# Approximate values from a learned model for possibly hypothetical materials (not calculations)

ArKRb₄At₅ in P2₁/m | ML-r2SCAN+rVV10 shifted to the HSE06 gap | direct optical absorption onset E_onset at 1 μm⁻¹ 3.78 eV
LaSmSiO5 in P-1 | ML-r2SCAN shifted to the HSE06 gap + spin-orbit coupling | direct optical absorption onset E_onset at 1 μm⁻¹ 6.32 eV
BiTlNaCs in R3m | ML-r2SCAN+rVV10 shifted to the HSE06 gap | direct optical absorption onset E_onset at 1 μm⁻¹ 0.89 eV
AcCoMo2O8 in P2 | ML-r2SCAN+U shifted to the HSE06 gap | direct optical absorption onset E_onset at 1 μm⁻¹ 1.88 eV
Ra2HfTe4 in P21/m | ML-r2SCAN+rVV10 shifted to the HSE06 gap | direct optical absorption onset E_onset at 1 μm⁻¹ 2.50 eV
lithium titanium pyrophosphate in P2₁ | ML-r2SCAN+U shifted to the HSE06 gap | direct optical absorption onset E_onset at 1 μm⁻¹ 3.52 eV
RuZnMg₃O₆ in C2/c | ML-r2SCAN shifted to the HSE06 gap | direct optical absorption onset E_onset at 1 μm⁻¹ 2.00 eV
Pd₇CuZnMg₇O₁₆ in P2₁ | ML-r2SCAN shifted to the HSE06 gap | direct optical absorption onset E_onset at 1 μm⁻¹ 2.58 eV
SrICl in C2/m | ML-r2SCAN+rVV10 shifted to the HSE06 gap | direct optical absorption onset E_onset at 1 μm⁻¹ 5.48 eV
GaNaRb₂I₄ in P2/m | ML-r2SCAN+rVV10 shifted to the HSE06 gap | direct optical absorption onset E_onset at 1 μm⁻¹ 3.88 eV
W₃C₂SeN₆O₂₈ in Cm | ML-r2SCAN+rVV10 shifted to the HSE06 gap | direct optical absorption onset E_onset at 1 μm⁻¹ 4.01 eV
Cu₃Cd₂Rb₆P₇ in Cmcm | ML-r2SCAN+rVV10 shifted to the HSE06 gap | direct optical absorption onset E_onset at 1 μm⁻¹ 1.91 eV